Estimates for ideal, clean interfaces

With ML-estimated r²SCAN+rVV10, we obtain for Sn2S3(001) with a Li2CeP2(0001) overlayer a work of interfacial separation of 0.41 J m⁻².
Calculations on LiAlGe(110) with a PdCoO2(01-12) overlayer with ML-estimated r²SCAN+rVV10 (remark: this method failed a lab check: work of separation) yield a work of interfacial separation of 2.11 J m⁻².